All values below are estimates from a machine-learned model of what the named method would give, not calculations or measurements. Some random noise has been added.

Applied to Zr_Si-O_i in Si, ML-estimated HSE gives the binding energy E_b for neutral pair from neutral constituents (isolated defects minus complex) as 1.17 eV.
Within the ML-estimated r²SCAN approximation, the segregation energy per atom (most stable interface position minus a position inside the semiconductor) for interstitial Cl at the Ti/Si(110) interface (remark: an idealized interface) takes the value about -4.4 eV.
The binding energy (separated minus paired, all defects neutral) obtained with ML-estimated HSE for substitutional Ag on the Mo site as a nearest neighbour of a single Nb adatom in ML MoS2 is about 6.2 eV.
Going by ML-estimated HSE, the binding energy (positive if they attract) (between neutral defects) for interstitial H next to interstitial Ni in 2H-WS2 (P63/mmc) should be about 0.7 eV.
For the Hf/Si(110) interface with a substitutional S atom (remark: an idealized interface), the interface segregation energy (referenced to the dopant inside the semiconductor, negative if the best interface site attracts it) expected from ML-estimated r²SCAN is about -2.7 eV.
If ML-estimated HSE is used for substitutional Ta on the W site adjacent to a vacancy on the S sublattice in ML WS2 (remark: all defects neutral), the resulting defect-pair binding energy is 0.18 eV.
Property: association energy (neutral defects, positive means attraction); system: interstitial Cl next to interstitial Ru in HfSiO4 (I41/amd); ML-estimated HSE value: 5.0 eV.
System: Ta on Al's site next to interstitial Fe in zinc-blende AlAs (F-43m); functional: ML-estimated HSE; binding energy (positive if they attract) (between neutral defects): about 1.8 eV.
For WB(110) coated with Sn(100), with 10.7 atoms/nm² of H at the boundary (remark: not checked against measurements), the relaxed work of separation (impurity left on the energetically preferred surface) at the ML-estimated r²SCAN level of theory is about 0.6 J/m².
If you need the interstitial-to-cluster binding energy for silicon-I containing the H interstitial attached to the vacancy-centred PV cluster (remark: all defects neutral), ML-estimated HSE gives 2.7 eV.
With ML-estimated r²SCAN, the best-site segregation energy for the Ga_Si substitutional defect at an interface site in the a-Sn0.6Zn0.4O1.6/Si(001) stack (remark: an idealized interface; a learned potential made the glass) is about -0.3 eV.
With ML-estimated r²SCAN, the dopant segregation energy (best interface site relative to the semiconductor interior, negative if the interface is preferred) for the H interstitial placed at the Pd3B (relaxed from COD 1511295)-on-Si(001) interface (remark: an idealized interface) is -1.08 eV.
